README: all listed values are machine-learned estimates of what the stated method would give and should not be cited as calculations or measurements. Some random noise has been added.

The surrogate HSE06 result for the pair binding energy for neutral defects (positive = bound) of Fe_i-Ga_Ge in tetragonal germanium(IV) oxide is about 3.89 eV.
For the Bi_{Ti}–H_{i} center in rutile titanium(IV) oxide, the binding energy (isolated defects minus complex) for neutral defects at the surrogate HSE06 level of theory is 0.93 eV.
Entry for Ag(111) on α-cristobalite-type SiO2(001) with chlorine at a coverage of 0.20 ML where the two meet (remark: this method failed a lab check: a work of adhesion's change between two substrates): surrogate r²SCAN+rVV10 relaxed interfacial work of separation = 1.7 J/m^2.
System: the vacancy-dopant cluster Al2V in germanium after capturing an extra nickel atom between lattice sites (remark: all defects neutral); functional: surrogate HSE06; interstitial trapping energy: about 2.59 eV.
For the interfacial work of separation (both surfaces relaxed, impurity retained by the one that binds it more strongly) of Bi(0001) on WO3(001) with oxygen at 2.00 monolayer coverage between them (remark: not checked against measurements), surrogate r²SCAN yields about 0.05 J/m^2.
As for the H_i defect bound to a vacancy with three In on neighbouring lattice sites in α-germanium (remark: all defects neutral), the binding energy of the added interstitial with surrogate HSE06 comes out at about 1.7 eV.
With the surrogate HSE06 functional, the binding energy (positive if they attract) (between neutral defects) for the Fe_{i}–Ru_{i} pair in diamond cubic Si (Fd-3m) works out to 1.4 eV.
Method: surrogate HSE06; property: pair binding energy (positive means attraction) for neutral pair from neutral constituents; structure: the Mo_Zn–Zn_i center in cubic ZnS; value: 1.95 eV.
Surrogate r²SCAN predicts the segregation energy per dopant atom for the Cu_i defect in the interfacial region of ScGe/Si(110) (remark: an idealized interface) to be -1.5 eV.
Note that the surrogate r²SCAN solute segregation energy (energy with the dopant at its preferred interface site less that with it in the semiconductor) for substitutional carbon placed at the TiAl3-on-Ge(111) interface (remark: an idealized interface) is -1.6 eV.
The short answer is that the surrogate HSE06 binding energy for neutral defects (positive means attraction) for a nearest-neighbor $\mathrm{Cr_{i}}$–$\mathrm{F_{i}}$ pair in monoclinic Ga$_2$O$_3$ is 3.90 eV.
If you need the solute segregation energy (energy with the dopant at its preferred interface site less that with it in the semiconductor) for a substitutional tellurium atom at the interface of Si(111) with an overlayer of W5Si3 (remark: an idealized interface), surrogate r²SCAN gives -1.2 eV.
Surrogate r²SCAN interfacial dopant segregation energy for nitrogen at a site normally held by Si where HfN meets Si(001) (remark: an idealized interface): -1.55 eV.
For a system consisting of a vacancy of Si next to interstitial vanadium in diamond cubic Si (Fd-3m), the surrogate HSE06 binding energy (neutral pair from neutral constituents, isolated defects minus complex) is 3.1 eV.
Entry for a pair made of the Au interstitial and Ti at the Sc position in cubic Sc2O3: surrogate HSE06 complex binding energy for neutral defects (positive = bound) = 3.2 eV.
